Task: estimate the ML-DFT (r2SCAN) result for the (111) surface of B2 ZnZr.
Answer: work function 3.86 eV

Q: What does ML-DFT (r2SCAN) give for crystalline PtWN2 on a-Al2O3 (remark: a learned potential made the glass; this method failed a lab check)?
A: The effective work function is 4.98 eV.